Estimates, from a fitted model

# ML-estimated atomic volume [Å³ per atom]; ML-estimated melting temperature T_m [K]; ML-estimated indentation hardness [gigapascals]; ML-estimated total thermal conductivity [W/(cm K)]; ML-estimated modulus of elasticity [GPa]
KFe(PO2)3: 14.28, 942, 4.6, 0.0268, 57
RbK4AsN2O2: 21.0, 863, 1.6, 0.0108, 35.8
CeK2Si: 36.2, 1000, 1.4, 0.0128, 23.7
EuYbW2O9: 13.04, 1799, 7.9, 0.0353, 148
EuMn2P2O8: 12.64, 1385, 5.8, 0.0249, 103
CeHgO3: 14.88, 1524, 4.8, 0.0259, 107
Li3Ag0.6Cu0.4S2: 16.07, 1152, 2.2, 0.0171, 69
YFeSi2: 16.38, 1691, 8, 0.058, 177
CeNi3S3: 16.37, 1399, 4.7, 0.0178, 122
Ba2P6S11: 24.0, 956, 1.4, 0.0135, 32.1
As2MoS [No. 12]: 17.79, 1366, 4.7, 0.079, 141
Cs3Sb3H4Pb3S14: 26.2, 725, 1.0, 0.0055, 22.8
V8H4F4IN2: 10.76, 1389, 6.5, 0.0299, 138
Ba3InPN2: 26.4, 1262, 3.0, 0.0123, 58
Cs6AlP3 [No. 11]: 37.6, 888, 1.3, 0.00498, 18.5
Cs3CO3F [R-3c]: 22.5, 965, 1.3, 0.0059, 23.5
RbAlOs2O8: 15.13, 1274, 8, 0.0391, 85
As4Pb7O8F18: 14.54, 831, 1.8, 0.0092, 48.9
Te2Bi2O7: 15.64, 1081, 3.1, 0.0131, 65
SrCu2As1.96I0.04O8: 13.41, 1364, 4.3, 0.0254, 76
Ag0.98Pt0.02 [No. 225]: 16.96, 1241, 1.3, 3.55, 88
Ga5CP: 17.64, 920, 5.5, 0.0375, 130
TmCo0.75Rh0.25C2: 11.88, 1921, 11, 0.082, 235
SbBrNF: 22.1, 457, 1.1, 0.0104, 21.4